Surrogate-model predictions

ML-estimated HSE06 gives a nearest-neighbor pair of a Cr_i interstitial and Si at a Ge site in quartz-type GeO2 (remark: shallow levels aren't counted) a position of the +1/0 level above the VBM of 4.06 eV.

ML-predicted HSE06 gives the Ta_Ga-V_As pair in zinc-blende GaAs (remark: shallow levels aren't counted) a transition level above valence band (+2/+1) of 0.09 eV.

estimated HSE06 gives the nearest-neighbour pair of substitutional Ga on the Zr site and B substituting for Zr in monoclinic ZrO2 (remark: shallow levels aren't counted) a transition level above valence band (+1/0) of 0.7 eV.

ML-HSE06 gives substitutional Fe on the Y sublattice paired with an extra, interstitial Ni atom in bixbyite Y2O3 (remark: shallow levels aren't counted) a thermodynamic -1/-2 level above the valence band of 5.22 eV.

surrogate HSE06 predicts that P on Si's site next to Sc on Si's site in quartz (SiO2) in P3221 (remark: shallow levels aren't counted) has a ε(0/-2) referenced to the valence band edge of 6.7 eV.

ML-HSE06 gives a H atom at an interstitial site beside C at a La site in rhombohedral LaAlO3 in R-3c (remark: shallow levels aren't counted) a +2/0 charge-state transition energy above the VBM of 3.02 eV.

ML-predicted HSE06 gives a nearest-neighbor pair of a Sc atom occupying a Ga site and Cu at a Ga site in wurtzite GaN in P63mc (remark: shallow levels aren't counted) a ε(-1/-2) − E_V of 1.73 eV.

ML-HSE06 gives a nearest-neighbor pair of a Mn interstitial and Ba substituting for Hf in baddeleyite-type HfO2 (remark: shallow levels aren't counted) a (-1/-2) level measured from the valence band maximum of 4 eV.

ML-predicted HSE06 predicts that Zn on the Al sublattice and substitutional As on the O site on neighbouring sites in α-Al2O3 (remark: shallow levels aren't counted) has a ε(+1/0) referenced to the valence band edge of 2.36 eV.

ML-predicted HSE06 predicts that Ga on B's site next to N on B's site in bulk hexagonal BN (remark: shallow levels aren't counted) has a ε(-1/-2) referenced to the valence band edge of 4.94 eV.

ML-estimated HSE06 gives a single Hf vacancy directly beside Al occupying one Hf site in zircon-type HfSiO4 (remark: shallow levels aren't counted) a +1/0 thermodynamic level (from VBM) of 0.86 eV.

ML-HSE06 gives the C_La-F_O pair in hexagonal La2O3 in P-3m1 (remark: shallow levels aren't counted) a +3/+2 level relative to the VBM of 0.53 eV.

estimated HSE06 predicts that Be at a site normally held by Ti paired with the La-on-Ti substitution at nearest-neighbour distance in rutile TiO2 (remark: shallow levels aren't counted) has a transition level above valence band (0/-1) of 0.6 eV.

ML-estimated HSE06 predicts that one O atom in place of a host Si atom as a nearest neighbour of interstitial Na in 4H-SiC (remark: shallow levels aren't counted) has a 0/-1 level relative to the VBM of 2.38 eV.

ML-predicted HSE06 gives I on O's site next to interstitial Cr in rutile SnO2 (remark: shallow levels aren't counted) a transition level above valence band (+3/+2) of 1.93 eV.

ML-predicted HSE06 gives a complex of Ca replacing a Hf atom and Lu in place of one Zr atom in Hf0.5Zr0.5O2 in hafnia's polar orthorhombic form, with Hf and Zr in alternate (001) planes (remark: shallow levels aren't counted) a position of the +1/0 level above the VBM of 0.62 eV.